compound; symmetry; system; theory; result
cubic Sr₆SnO₈; Fm3̄m, cubic; -; ML-r2SCAN+SOC; valence spin splitting coefficient α 0.000 eV Å
orthorhombic Y₆CrGe; Pmc2₁, orthorhombic; -; ML-r2SCAN; sunlight absorbed by an opaque piece 47 %
CoRh5Al6; Immm; -; ML-r2SCAN; mean sound speed 4.2 km/s
monoclinic Ca₂Fe₂C₃; C2/m, monoclinic; -; ML-r2SCAN; largest atomic moment 1.1 μB
Sc8In2Te; C2/m; -; ML-r2SCAN; highest plasma frequency 1.7 eV
tetragonal Dy₃Ho₃Sc₆Ta₉N₂₀; I4/mmm, tetragonal; -; ML-r2SCAN; interband ε2 (2 eV) 7
trigonal Ta₂Cr; P3̄m1, trigonal; -; ML-r2SCAN; lowest plasmon 22 eV
Ca2Cr2Zn; C2/c; -; ML-r2SCAN; lowest plasmon 11 eV
orthorhombic La₂V₃Si; Pmm2, orthorhombic; -; ML-r2SCAN; volume 22 Å³/atom
trigonal Li₂Hf₂VSe₅; P3̄m1, trigonal; -; ML-r2SCAN; largest atomic moment 2.4 μB
Ba3Ga2SnGe; Imm2; (017) surface; ML-r2SCAN; tensile surface stress averaged over directions 0.5 N/m
tetragonal Ag₂ZrGa₉; P4/mmm, tetragonal; -; ML-r2SCAN; reflectance (650 nm) 76 %